Estimated by a model fitted to DFT

Q: What does ML-HSE give for the (Cu_{i} + F_{O}) complex in α-quartz silica (remark: shallow levels aren't counted)?
A: The E(0/-2) - E_VBM is 7.12 eV.